Values estimated by a neural network for possibly hypothetical materials (not calculations)

At the ML-r2SCAN+rVV10 level, amorphous 32.5Y2O3–46.4SiO2–21.2HfO2 (mol%) (remark: a learned potential made the glass) shows a formation energy E_f of -3.55 eV/atom.

At the ML-r2SCAN+rVV10 level, amorphous 46La2O3–41.3ZrO2–12.7Al2O3 (mol%) (remark: a learned potential made the glass) shows a formation energy E_f of -3.66 eV/atom.

At the ML-r2SCAN+rVV10 level, amorphous 79SnO2–12HfO2–9GeO2 (mol%) (remark: a learned potential made the glass) shows a formation energy E_f of -1.96 eV/atom.

According to ML-r2SCAN+rVV10, amorphous Al42Si42Hf16 oxynitride with 17% N (remark: a learned potential made the glass) has a formation energy E_f of -2.81 eV/atom.